ML-DFT (r2SCAN) predicts that a neutral O vacancy defect (Vac(O)) in Na2Sr10GaO20 (space group Fm-3m, no. 225) (O-rich conditions) has a formation energy before geometry optimization of 1.10 eV.